Machine-learning estimates, not calculations

4H-SiC (P63mc), first-neighbour pair formed by the Sc-on-C substitution and a single Mg atom replacing C | surrogate HSE06 | binding energy with the Fermi level at mid-gap: 1.72 eV
HfO2 (Pca21), Y_Hf substitution next to an extra, interstitial fluorine atom | ML-estimated HSE06 (remark: shallow levels aren't counted) | +1/0 thermodynamic level below the CBM: 5.42 eV
α-Al2O3, F_i defect with the Ba_Al substitutional defect as its nearest neighbour | surrogate HSE06 (remark: shallow levels aren't counted) | 0/-1 ionization level above the VBM: 1.91 eV